Estimates, from a fitted model

For each compound: ML-estimated thermal conductivity [W/(cm K)]; ML-estimated highest optical phonon frequency [cm^-1]; ML-estimated volume per atom [Å³]; ML-estimated Debye temperature [K]; ML-estimated bulk modulus [GPa]
SrPbRhSe3F: 0.0076 312 23.0 189 44.4
Na2ScNb2GaO9: 0.0181 836 11.89 507 125
Ba0.4Sr1.6ZnSb2: 0.0090 188 32.2 218 39.3
Ca2.9Fe0.1Al2Si3O12H0.28 (#230): 0.062 1110 10.35 815 166
TlAg9O5: 0.0079 524 16.93 156 66
Zn(SrY2)2 (#82): 0.0110 158 36.0 193 28.7
Cd0.96Be0.04Te: 0.0280 272 32.8 161 42.6
CuGe3P4: 0.124 404 19.60 435 84
LaSb0.82TeBi0.18: 0.077 167 30.9 220 60
Ba3MnSb5: 0.0084 208 33.5 175 35.3
Ti0.91Si0.09O2: 0.0412 919 11.09 655 189
CaP2Pd4: 0.153 377 16.01 258 132
Cs0.7Tl0.3Pb2Br5: 0.00255 158 33.3 112 14.7
TiC0.35N0.65: 0.484 653 9.77 936 282
Yb6CoTe2: 0.0116 149 28.7 159 39.5
BiAsSe3: 0.0062 236 26.1 179 37.9
R-3m La2SeF4: 0.0299 411 17.00 318 82
Zn2Si: 0.085 263 17.36 413 77
ZrReO4: 0.066 759 11.25 515 217
AgY(WO4)2: 0.0193 912 12.84 312 120
Na0.15Li0.85GaO2 (#33): 0.081 736 11.18 523 85
Ga1.4Au0.6Os: 0.107 260 15.14 293 194
Cd0.95Hg0.05BeTe2: 0.0247 463 27.3 214 51
CaIr0.2Pt0.8O3: 0.051 669 11.46 377 159
Ta8I2O11: 0.0437 708 14.57 285 121
Lu2Mg3H12Se6O18: 0.0134 2187 11.44 337 42.1
DyHfTaP6: 0.096 440 16.97 417 139
ZnSnSb0.1As1.9: 0.0373 245 25.4 281 61
Zr3FeS6: 0.0157 370 19.66 347 74
KBiSeO: 0.0089 480 24.3 190 39.4
La2S3O9: 0.0227 1103 14.40 322 46.5
Ce0.3Nd0.7B6: 0.55 1276 10.05 691 174